Rough figures, taken from calculations and perturbed at random.

Approximate r²SCAN+rVV10 with HSE06 band edges predicts the VBO (BaF₂ relative to InSe) for InSe(0001) [P6₃/mmc] with a BaF₂(111) [Fm-3m] overlayer to be -3.13 eV.
Within the approximate r²SCAN+rVV10 with HSE06 band edges approximation, the VBO (LuVO₄ relative to CaSc₂O₄) for CaSc₂O₄(001) [Pnma] with a LuVO₄(110) [I4₁/amd] overlayer takes the value -0.6 eV.
For F-43m GaSb(110) on I41/amd HfSiO4(100), the approximate r²SCAN+rVV10 with HSE06 band edges VBO (GaSb relative to HfSiO₄) is 4.81 eV.
With the approximate r²SCAN+rVV10 with HSE06 band edges functional, the VBO (InGaZnO₄ relative to AgAlS₂) for R3m InGaZnO4(11-20) on I-42d AgAlS2(101) works out to -1.66 eV.
The approximate r²SCAN+rVV10 with HSE06 band edges result for the VBO (BaTiO₃ relative to CaSnO₃) of CaSnO₃(010) [Pnma] with a BaTiO₃(100) [Amm2] overlayer is about 1.79 eV.
The approximate r²SCAN+rVV10 with HSE06 band edges data give the VBO (GeS₂ relative to CaMg₂As₂) for CaMg₂As₂(10-11) [P-3m1] with a GeS₂(001) [P2₁/c] overlayer as -3.26 eV.
With approximate r²SCAN+rVV10 with HSE06 band edges, the VBO (Co₃O₄ relative to NdSF) for NdSF(001) [P4/nmm] with a Co₃O₄(100) [Fd-3m] overlayer (remark: 4f levels left out) is about -0.1 eV.
Within approximate r²SCAN+rVV10 with HSE06 band edges, the VBO (ScNiSb relative to SrAgP) for SrAgP(10-10) [P6₃/mmc] with a ScNiSb(100) [F-43m] overlayer comes to about -0.22 eV.
Result for Ba₄Ta₂O₉(10-10) [P6₃/m] with a LiAlGe(110) [F-43m] overlayer, approximate r²SCAN+rVV10 with HSE06 band edges level, VBO (LiAlGe relative to Ba₄Ta₂O₉): about 3.6 eV.
According to approximate r²SCAN+rVV10 with HSE06 band edges, the VBO (Ag₄SiO₄ relative to GeS) for GeS(100) [Pnma] with an Ag₄SiO₄(101) [P4₂/n] overlayer equals -0.74 eV.
Estimated VBO (AlInN₂ relative to Si₃N₄) for Si₃N₄(10-10) [P31c] with an AlInN₂(100) [Pmc2₁] [wurtzite (11-20)] overlayer (approximate r²SCAN+rVV10 with HSE06 band edges): 0.54 eV.
